Estimates from a network trained on simulations for real and hypothetical materials (not first-principles results)

ML-r2SCAN meta-GGA run on amorphous SiTaSrON (19.4 at.% Si, 9.2 at.% Ta, 6.7 at.% Sr, 56.9 at.% O and 7.8 at.% N) (remark: a learned potential made the glass) finished: formation energy per atom = -2.77 eV atom⁻¹
ML-r2SCAN+rVV10 with HSE06 band edges run on cubic BAs(110)/cubic Si(100) junction finished: VBM of BAs relative to Si = -0.02 eV
ML-r2SCAN+rVV10 run on C30H10O2Y10Se12 (001) surface (P-1, triclinic) finished: VBM depth below vacuum = 5.33 eV
ML-r2SCAN meta-GGA run on Fe-P-B-Mo glass (20 at.% P, 11 at.% B and 5 at.% Mo, balance Fe) (remark: a learned potential made the glass) finished: gravimetric density = 7.03 g/cm³
ML-r2SCAN+rVV10 run on C8H9ClO2 (Pnma, orthorhombic) finished: hole effective mass = 7.3 m0
ML-r2SCAN meta-GGA run on Ni2CuSi (I4/mmm, tetragonal) finished: ωp = 6.65 eV
ML-r2SCAN+rVV10 run on amorphous SiBiON (33.8 at.% Si, 2.9 at.% Bi, 45.5 at.% O and 17.7 at.% N) (remark: a learned potential made the glass) finished: gravimetric density = 2.99 g/cm³
ML-r2SCAN+rVV10 run on double-layer MnPHO3 (remark: this method failed a lab check) finished: interlayer separation energy = 0.284 J m-2
ML-r2SCAN meta-GGA run on TiNbB (P63/mmc) finished: plasma energy ħω_p (r2SCAN) = 3.64 eV
ML-r2SCAN meta-GGA run on Sc5TiCu6 (Immm, orthorhombic) finished: predicted electronic band gap = 0.00 eV
ML-r2SCAN meta-GGA run on CaAu2Bi (Fm-3m, cubic) finished: ωp = 6.38 eV
ML-r2SCAN+rVV10 with HSE06 band edges run on ML PdSe2/PdTe2 interface (remark: this method failed a lab check) finished: Schottky barrier Φn = 1.00 eV
ML-r2SCAN with HSE06 band edges run on ZnO(10-10) covered by C49-TiSi2 (remark: this method failed a lab check) finished: Schottky barrier Φn = -0.22 eV
ML-r2SCAN with HSE06 band edges run on CdSe(0001) covered by NbAu2 (remark: this method failed a lab check) finished: Schottky barrier Φn = -0.27 eV
ML-r2SCAN with HSE06 band edges run on Ca6MgO7 (R-3m), O vacancy, in the growth that favours it most (remark: further charges may be stable) finished: defect formation energy at mid-gap = -0.05 eV
ML-r2SCAN meta-GGA run on LiGe3P5 (I41/acd) finished: static εr = 13.4
ML-r2SCAN+D3 run on amorphous Sb12Ge14S32Se42 (remark: a learned potential made the glass) finished: predicted band gap (tail states excluded) = 1.80 eV
ML-r2SCAN+U+rVV10 run on KCoCBr3F3 (P21) finished: formation energy = -1.45 eV atom⁻¹
ML-r2SCAN+U+rVV10 run on Rb3CrCl6 (R-3c, rhombohedral) finished: me* = 10.6 m0
ML-r2SCAN meta-GGA run on crystalline MoAlC2–amorphous Al2O3 interface (remark: a learned potential made the glass; this method failed a lab check) finished: effective work function of the metal on the dielectric = 3.76 eV
ML-r2SCAN meta-GGA run on amorphous SiO2/HfO2 with an oxide layer of 75% U and 25% Nb (remark: a learned potential made the glass; this method failed a lab check; the HfO2 is largely crystalline) finished: shift in threshold voltage = -0.248 V
an ML model of the study of a defect (r2SCAN+rVV10, against HSE06's band edges, with one trapped carrier's self-interaction removed) run on Ba3ScBi3 (Cmce, orthorhombic), Pb_Bi center (remark: further charges may be stable) finished: formation energy of the defect with the Fermi level at mid-gap, under growth conditions that favour it = 0.66 eV
ML-PBE0 run on Rb2GaSn(PO4)3 (Cc, monoclinic) finished: clamped-ion dielectric permittivity ε(∞) = 2.53
an ML model of a dielectric-dependent hybrid + spin-orbit coupling run on Ag0.5Na0.5TaO3/CaTi0.5Hf0.5O3 heterojunction on KTaO3(001) (remark: this method failed a lab check) finished: VBM of Na0.5Ag0.5TaO3 relative to CaHf0.5Ti0.5O3 = 0.62 eV